These calculated values have been blurred a little, so none is exact.

The value we adopt for the approximate HSE06 (1+/1−) defect level above the top of the valence band of the (Hf_{Si} + O_{N}) complex in β-trisilicon tetranitride (remark: the host may rearrange around Hf_Si–O_N(-1)) is about 4.1 eV.
The valence band discontinuity ΔEv (positive if higher in MoS2) for 1L-In2Se3-oct/1L-MoS2 (remark: this method failed a lab check: barrier for holes), according to approximate r2SCAN+rVV10 with HSE06 band edges, is 0.62 eV.
With exchange and correlation described by approximate HSE06+SOC, the valence band discontinuity ΔEv (positive if higher in ZnTe) for ZnTe/AlP0.125Sb0.875 on AlSb(110) is about -0.3 eV.
With approximate r2SCAN, the minimum segregation energy for Pd alloyed with Ga (T = 650 K) is about -0.5 eV.
